Estimates, from a fitted model

Columns: ML-estimated coefficient of thermal conductivity [W/mK]; ML-estimated fusion temperature [K]; ML-estimated volume per atom [Å³]
Si2Ru = 17 1839 13.81
Ca0.72Ba0.28F2 = 3.4 1508 15.11
LaKGeO4 = 2.1 1701 15.53
Sn3Rh = 11 1136 21.5
Tl3NbSe0.25S3.75 = 0.38 920 27.8
Pt7La2P4 = 9 1647 17.32
Cd3Te4Zn = 2.6 1284 31.9
YBa4B3O10 = 1.6 1797 15.19
Sm3PSeI10 = 0.53 860 38.7
P3O4 = 4.9 525 15.44
Pb2RbF5 (I4/mcm) = 0.69 927 18.25
ZnPr2SrO5 = 2.0 1952 14.23
Al0.4In0.6As (F-43m) = 6.3 1309 25.5
TlP (Fm-3m) = 4.9 787 25.2
Ta4MgO8 = 3.8 2164 11.68
Rh2GaV = 9 1688 13.64
BaGa2SiSe6 = 0.65 1228 26.1
CuPdPb = 31 937 17.16
Al5Yb3Se12 = 1.4 1454 24.9
InAs0.73Sb0.27 = 8 1017 29.4
NaAg3Te2 = 0.30 1004 25.0
Au3NbS3.9Te0.1 = 1.1 1109 23.7
Na2Se2O7 (P-1) = 1.9 672 14.01
Cd0.94Zn0.06Te = 3.1 1278 33.0